Crystal & Symmetry & Case & Functional & Remark & Formation energy in the 0 charge state with the Fermi level at the valence band maximum [eV] \\
\hline
Ga4As3P & P-43m & Mg-on-Ga substitution (Mg_Ga), at the chemical potential limit most favorable to the defect & ML-r2SCAN with HSE06 band edges & further charges may be stable & 1.12 \\